Machine-learning estimates, not calculations

1. cubic lanthanum monosulfide (100)/β-Mo2N (001) interface: ML-r2SCAN+rVV10 work of separation 1.9 J/m²
2. orthorhombic dimolybdenum carbide (111)/hexagonal cobalt (0001) interface: ML-r2SCAN+rVV10 work of separation 3.8 J/m²
3. hexagonal ZrNi3 (10-10)/A15 trichromium silicide (100) interface: ML-r2SCAN+rVV10 work of separation 4.5 J/m²
4. cubic titanium carbide (100)/body-centered tetragonal indium (001) interface: ML-r2SCAN+rVV10 work of separation 1.2 J/m²
5. orthorhombic GaO2H (100)/cubic cadmium selenide (110) interface: ML-r2SCAN+rVV10 work of separation 0.6 J/m²
6. tetragonal molybdenum disilicide (101)/delafossite PtCoO2 (0001) interface: ML-r2SCAN+rVV10 work of separation 5.9 J/m²
7. tetragonal Pt3Ge (101)/hexagonal samarium (0001) interface: ML-r2SCAN+rVV10 work of separation 3.9 J/m²
8. I41/amd HfSiO4(101) on I-42d CuPN2(101): ML-r2SCAN+rVV10 work of separation 1.4 J/m²
9. potassium (110)/wolframite-structured indium tantalate (−111) interface: ML-r2SCAN+rVV10 (remark: this method failed a lab check: a work of adhesion's change between two substrates) work of separation 1 J/m²
10. kagome CoSn (0001)/rhombohedral ferric oxide (0001) interface: ML-r2SCAN+rVV10 (remark: this method failed a lab check: work of separation) work of separation 1.9 J/m²
11. C15 NdMg2 (100)/monoclinic Cu2SiS3 (010) interface: ML-r2SCAN+rVV10 (remark: this method failed a lab check: work of separation) work of separation 2 J/m²
12. thallium (0001)/rock salt-structured vanadium nitride (001) interface: ML-r2SCAN+rVV10 (remark: this method has passed no lab check, and failed one on pairs that react) work of separation 0.9 J/m²
13. osmium (0001)/ilmenite-structured zinc metatitanate (10−14) interface: ML-r2SCAN+rVV10 (remark: this method failed a lab check: a work of adhesion's change between two substrates) work of separation 1.8 J/m²
14. cubic lead sulfide (110)/cubic indium arsenide (100) interface: ML-r2SCAN+rVV10 work of separation 0.7 J/m²
15. rhombohedral KPrO2 (0001)/cubic germanium telluride (111) interface: ML-r2SCAN+rVV10 work of separation 0.5 J/m²
16. cubic FeNi3 (111)/titanium disilicide (001) [Fddd] interface: ML-r2SCAN+rVV10 work of separation 4.4 J/m²
17. CsCl-type LiTl (100)/orthorhombic beryllium silicon nitride (010) interface: ML-r2SCAN+rVV10 (remark: this method failed a lab check: work of separation) work of separation 1.9 J/m²
18. P63/mmc Ti(10-10) on Fm-3m LaH2(111): ML-r2SCAN+rVV10 work of separation 2.1 J/m²
19. wurtz-stannite AgCd2GaS4 (010)/cubic calcium oxide (100) interface: ML-r2SCAN+rVV10 work of separation 0.6 J/m²
20. I41md TaP(103) on I-42d ZnCN2(110): ML-r2SCAN+rVV10 (remark: this method failed a lab check: work of separation) work of separation 0.6 J/m²
21. fluorite-type PtIn2 (110)/tetragonal Zr2Ni (110) interface: ML-r2SCAN+rVV10 work of separation 2.8 J/m²
22. monoclinic titanium monoxide (001)/tetragonal tribarium silicate (110) interface: ML-r2SCAN+rVV10 (remark: this method failed a lab check: work of separation) work of separation 2 J/m²
23. P63/mmc NiAs(10-11) on P6/mmm MgB2(10-11): ML-r2SCAN+rVV10 work of separation 2.4 J/m²
24. trigonal Co2AlSi2 (0001)/hexagonal tungsten mononitride (10-12) interface: ML-r2SCAN+rVV10 work of separation 3.8 J/m²